Estimated by a model fitted to DFT

Al2O3 (R-3c), Mo migration by the interstitial mechanism, corundum, charge +1 by ML-predicted r2SCAN meta-GGA => migration barrier 2.99 eV
bixbyite In$_{2}$O$_{3}$ (Ia$\bar{3}$), Mo diffusing interstitially, triply positive by ML-estimated HSE06 hybrid DFT => migration barrier 1.77 eV
orthorhombic YF$_{3}$ (Pnma), Br diffusing interstitially, singly negative by surrogate r2SCAN meta-GGA => migration barrier 0.86 eV
Pt (Fm-3m), vanadium migration by the vacancy mechanism, fcc, on Pt's site, paired with a vacancy of Pt by ML-estimated r2SCAN meta-GGA => migration barrier 1.17 eV